Estimates, from a fitted model

Columns: ML-estimated formation energy [eV per atom]; ML-estimated Debye temperature θ_D [K]
Zn₉As₂P₆PbO₂₈ = -2.1 411
Ge0.98Zr0.0046Hf0.0004Te = -0.24 214
GdPF₈ = -3.4 275
As₃Rh₄ = -0.52 302
SmOF = -4.2 395
CoN2 [Pa-3] = 0.22 743
intermetallic Ba₃Sn = -0.50 133
K2NiCl4 = -1.7 217
MnPt₃O₄ (manganese platinum oxide) [Pm3̄n] = -0.9 326
P₃C₂ = 0.46 270
K0.8Rb0.2ClO3 = -0.8 240
AlIO = -2.2 240
Rb3MnZnBr7 = -1.6 138
LiCuBr₃ (lithium copper bromide) = -1.0 153
Ce₃O (cerium oxide) = -1.5 214
OsBr3 = -0.36 138